Estimated by a model fitted to DFT

We ran estimated r²SCAN+rVV10 on orthorhombic PdSi(101)/cubic RhSi(100) and found that its work of separation is 2.34 J/m².